Calculated results with some random noise added

α-quartz SiO2 (P3221), Mg on Si's site next to interstitial Cu / approximate HSE (remark: Mg_Si–Cu_i(0) can rearrange into a lower defect; Mg_Si–Cu_i can rearrange into a lower defect; the host may rearrange around Mg_Si(0)) / binding energy (positive if they attract) (between neutral defects): 8.2 eV
4H-SiC (P63mc), Al on Si's site next to Mg on Si's site / approximate HSE / binding energy (positive if they attract) (Al_Si(-1) + Mg_Si(-2) → Al_Si–Mg_Si(-3)): -1.09 eV
rhombohedral LaAlO<sub>3</sub>, Hf–vacancy defect pair (HfAl–VLa) / approximate HSE (remark: the host may rearrange around Hf_Al–v_La(+2); a lower state of Hf_Al–v_La(+2) may be missing) / binding energy (positive if they attract) (Hf_Al(+1) + v_La(+1) → Hf_Al–v_La(+2)): 0.96 eV
m-HfO<sub>2</sub>, Mg–H defect pair (Mg<sub>Hf</sub>–H<sub>i</sub>) / approximate HSE (remark: the host may rearrange around Mg_Hf–H_i(+1)) / transition level above valence band (+1/-1): 1.33 eV
h-BN (P63/mmc), O on N's site next to a vacancy of N / approximate HSE (remark: O_N–v_N(+1) has rearranged away from the named sites; O_N–v_N can rearrange into a lower defect) / transition level above valence band (+2/+1): 1.81 eV
tetragonal SrTiO3 (I4/mcm), La on Sr's site next to Nb on Ti's site / approximate HSE (remark: sensitive to the host's soft mode; the perfect host can distort, which the reference lacks) / binding energy (positive if they attract) (Fermi level at mid-gap): 0.04 eV
zinc-blende ZnS, Ti hopping between interstitial positions, q=+1, unpaired electrons: 3 / approximate r²SCAN (remark: If the spin changes on the way, to 1 unpaired electrons, the barrier in r2SCAN could be as low as 1.22 eV; If the spin changes on the way, to 1 unpaired electrons, the barrier in HSE06 could be as low as 1.34 eV) / migration barrier (in all three dimensions): 1.12 eV
cubic Y<sub>2</sub>O<sub>3</sub> (#206), Ge–vacancy defect pair (GeY–VY) / approximate HSE (remark: Ge_Y–v_Y(+2) can rearrange into a lower defect; the host may rearrange around Ge_Y–v_Y(+2); a lower state of Ge_Y–v_Y(+2) may be missing; the host may rearrange around Ge_Y–v_Y(+1)) / transition level below conduction band (+2/+1): 4.98 eV
2H-WSe<sub>2</sub>, O–Re defect pair (OSe–ReW) / approximate HSE / transition level above valence band (0/-1): 1.48 eV
alpha-Al<sub>2</sub>O<sub>3</sub> (#167), Zn–vacancy defect pair (ZnAl–VAl) / approximate HSE (remark: Zn_Al–v_Al can rearrange into a lower defect; v_Al can rearrange into a lower defect) / binding energy (positive if they attract) (Zn_Al(-1) + v_Al(0) → Zn_Al–v_Al(-1)): 0.35 eV
rutile SnO2 (P42/mnm), Nb on Sn's site next to a vacancy of O / approximate HSE / binding energy (positive if they attract) (Nb_Sn(+1) + v_O(+2) → Nb_Sn–v_O(+3)): -0.28 eV
monoclinic HfZrO<sub>4</sub> (#7), La–La defect pair (LaZr–LaZr), ordered mixed crystal / approximate HSE (remark: La_Zr–La_Zr(+1) has rearranged away from the named sites; the host may rearrange around La_Zr–La_Zr(+1); a lower state of La_Zr–La_Zr(+1) may be missing; the host may rearrange around La_Zr(+1)) / binding energy (positive if they attract) (La_Zr(0) + La_Zr(+1) → La_Zr–La_Zr(+1)): 1.14 eV